# Machine-learning estimates for real and hypothetical materials (not simulated directly)

lanthanum oxychloride (001) (matlockite type) covered by cobalt aluminide (110) by ML-r²SCAN+rVV10 with HSE06 band edges → Ec − EF at the interface 1.97 eV
lithium zinc nitride (110) (F-43m)/cadmium sulfide (111)A (F-43m) junction, coincidence cell 2 by ML-r²SCAN+rVV10 with HSE06 band edges → Ev(film) - Ev(substrate) 1.27 eV